Values estimated by a neural network for known or invented materials (not calculations)

## Cmcm MgTi₂O₅(001) deposited on I-42d CuBSe₂(101)
ML-r2SCAN+rVV10 with HSE06 band edges results
valence band lineup (MgTi₂O₅ measured from CuBSe₂): -2.8 eV